About these data: all values are estimated by a machine-learned model of the named method and are neither calculated nor measured. Some random noise has been added.

For a layer of Ru(0001) on a substrate of α-cristobalite-type SiO2(101) with chlorine at an areal density of 13.5 nm^-2 sandwiched between them (remark: this method failed a lab check: a work of adhesion's change between two substrates), the work of separation (relaxed, with the impurity staying on whichever surface gives the lower energy) expected from surrogate r2SCAN+rVV10 is 0.5 J m⁻².
Modelling Cu3Au(111) bonded to IrO2(101) with oxygen at a dose of 9.2e14 cm^-2 in between (remark: this method has passed no lab check, and failed one on pairs that react) with surrogate r2SCAN+rVV10, one finds that the relaxed separation energy per unit area is 2.3 J m⁻².
Method: surrogate DFT (r2SCAN); property: relaxed film-substrate work of separation; structure: In(101) on Ta2O5(111) with 13.0 atoms/nm² of manganese trapped beneath the film (remark: not checked against measurements); value: 0.8 J m⁻².
In the case of the In(101)-on-HfSi(111) interface carrying carbon at a dose of 1.0e15 cm^-2 (remark: this method has passed no lab check, and failed one on pairs that react), the relaxed adhesion energy (work per area to split the interface, minimized over which surface keeps the impurity) from surrogate r2SCAN+rVV10 is about 1.12 J m⁻².
In the surrogate r2SCAN+rVV10 description of Au(001) in contact with NaF(001) across an interface containing hydrogen impurities at 1.1e15 cm⁻² (remark: this method failed a lab check: a work of adhesion's change between two substrates), the work of separation is about 0.26 J m⁻².
What does surrogate DFT (r2SCAN) give for the work of adhesion (energy per area to part the interface into relaxed surfaces, leaving the impurity where the energy is lower) of Os(0001) on W-terminated WC(0001) with 10.3 atoms/nm² of nitrogen between them (remark: not checked against measurements)? 3.0 J m⁻².
